formula  theory  remark  formation energy [eV/atom]
amorphous Ge17S59Sb24  ML-r2SCAN+rVV10  a learned potential made the glass  -0.22
amorphous Ta60Y40 oxynitride with 75% N  ML-r2SCAN+rVV10  a learned potential made the glass  -2.01
amorphous Sn0.77Te0.16W0.07O2.07  ML-r2SCAN+rVV10  a learned potential made the glass  -1.69
amorphous B0.54Ti0.46OxNy (N/(N+O) = 0.42)  ML-r2SCAN+rVV10  a learned potential made the glass  -2.08